ML-r2SCAN+rVV10 gives Pnma MoO3(100) grown on Pa-3 MgTe2(110) (remark: this method failed a lab check) a work of separation (WoS) of 0.56 J/m^2.

ML-r2SCAN+rVV10 predicts that P21/c As2Se3(010) on Pnma Na2S5(011) (remark: this method failed a lab check) has a work of separation (WoS) of 0.24 J/m^2.

ML-r2SCAN+rVV10 gives Im-3m V(100) grown on R-3 Mo3Te4(10-11) (remark: this method failed a lab check) a work of separation (WoS) of 2.50 J/m^2.

ML-r2SCAN+rVV10 predicts that Fm-3m CaF2(110) grown on Pnma PbBr2(001) (remark: this method failed a lab check) has a work of separation (WoS) of 0.40 J/m^2.